Values estimated by a neural network for known or invented materials (not calculations)

NaZn$_2$NdO$_4$ (R$\bar{3}$m) by ML-r2SCAN meta-GGA => modulus of rigidity (G) 38 GPa
HfGe3O8 (P1) by ML-r2SCAN meta-GGA => modulus of rigidity (G) 50 GPa
CsEu(BH4)3 (P21212) by ML-r2SCAN meta-GGA => modulus of rigidity (G) 7 GPa
ScPdB (P$\bar{6}$2m) by ML-r2SCAN meta-GGA => modulus of rigidity (G) 80 GPa
Cu$_2$As (I4/m) by ML-r2SCAN meta-GGA => modulus of rigidity (G) 25 GPa
ordered Hf$_{0.5}$Zr$_{0.5}$Ga$_3$ (P4/mmm) by ML-r2SCAN meta-GGA => modulus of rigidity (G) 55 GPa
Ba$_4$PdBi$_8$ (P4mm) by ML-r2SCAN+rVV10 => modulus of rigidity (G) 15 GPa
MgHf2N3 (Immm) by ML-DFT (PBEsol) => modulus of rigidity (G) 181 GPa